Approximate values from a learned model for real and hypothetical materials (not first-principles results).

## Au with In in solid solution (750 K)
ML-r2SCAN results
free energy of segregation to grain boundaries: -0.24 eV

## AlGaSb$_{2}$ (001) covered by Pd$_{2}$B
ML-r2SCAN results
interface energy: 0.06 J/m²